Formula	Theory	Remark	Electron barrier [eV]
Mo3S4 on ZnO(10-10)	ML-r²SCAN with HSE06 band edges	this method failed a lab check	0.34
Ti2Ga/diamond(001) interface	ML-r²SCAN with HSE06 band edges	this method failed a lab check	3.69
ReSi on AlN(000-1)	ML-r²SCAN with HSE06 band edges	this method failed a lab check	1.81
TiNi3/In2AsP(001) interface	ML-r²SCAN with HSE06 band edges	this method failed a lab check	-0.01
In/β-Ga2O3(100) interface	ML-r²SCAN with HSE06 band edges	this method failed a lab check	0.43
RhGe on Ga2AsP(001)	ML-r²SCAN with HSE06 band edges	this method failed a lab check	1.17
PtSb/Si(001) interface	ML-r²SCAN with HSE06 band edges	this method failed a lab check	0.71
RhO2 on AlGaN2(000-1)	ML-r²SCAN with HSE06 band edges	this method failed a lab check	3.28
YC2/Si(001) interface	ML-r²SCAN with HSE06 band edges	this method failed a lab check	0.29
La2Ni3/AlP(001) interface	ML-r²SCAN with HSE06 band edges	this method failed a lab check	0.36
PdH/diamond(110) interface	ML-r²SCAN with HSE06 band edges	this method failed a lab check	4.17
ZrNi2Ga/AlN(0001) interface	ML-r²SCAN with HSE06 band edges	this method failed a lab check	2.54
NiBi2/CdZnTe2(110) interface	ML-r²SCAN with HSE06 band edges	this method failed a lab check	0.72
CuAl/H-terminated diamond(110) interface	ML-r²SCAN with HSE06 band edges	this method failed a lab check	4.91
NbCr2/3C-SiC(110) interface	ML-r²SCAN with HSE06 band edges	this method failed a lab check	0.42
Mo2N/AlGaN2(000-1) interface	ML-r²SCAN with HSE06 band edges	this method failed a lab check	2.35
Ca/6H-SiC(0001) interface	ML-r²SCAN with HSE06 band edges	this method failed a lab check	0.99
Ti3Cu4/AlN(0001) interface	ML-r²SCAN with HSE06 band edges	this method failed a lab check	2.81
TiSb/ZnO(10-10) interface	ML-r²SCAN with HSE06 band edges	this method failed a lab check	-0.42
La2Ni3 on 3C-SiC(110)	ML-r²SCAN with HSE06 band edges	this method failed a lab check	0.61
ZrIr2/β-Ga2O3(100) interface	ML-r²SCAN with HSE06 band edges	this method failed a lab check	0.28
ScGa2/InAs(110) interface	ML-r²SCAN with HSE06 band edges	this method failed a lab check	-0.56
Na/diamond(001) interface	ML-r²SCAN with HSE06 band edges	this method failed a lab check	4.10
Ni3Sn4/Si(001) interface, with Bi segregated at the interface	ML-r²SCAN with HSE06 band edges	this method failed a lab check	0.48
V3Ge/SiGe(001) interface	ML-r²SCAN with HSE06 band edges	this method failed a lab check	0.64
PtSn2/3C-SiC(001) interface	ML-r²SCAN with HSE06 band edges	this method failed a lab check	0.63
Pt3Sn on InAlP2(110)	ML-r²SCAN with HSE06 band edges	this method failed a lab check	1.16
Hf2Si/AlGaN2(0001) interface	ML-r²SCAN with HSE06 band edges	this method failed a lab check	0.78
Ni2B/Cd2SeTe(110) interface	ML-r²SCAN with HSE06 band edges	this method failed a lab check	-0.18
Lu/AlN(10-10) interface	ML-r²SCAN with HSE06 band edges	this method failed a lab check	2.35
ZrVSi/3C-SiC(001) interface	ML-r²SCAN with HSE06 band edges	this method failed a lab check	0.39
Ca5Au2/CdZnTe2(001) interface	ML-r²SCAN with HSE06 band edges	this method failed a lab check	-0.03